Q: What does ML-DFT (r2SCAN) give for ScTiPd6 (P4/mmm)?
A: The Drude plasma frequency is 3.63 eV.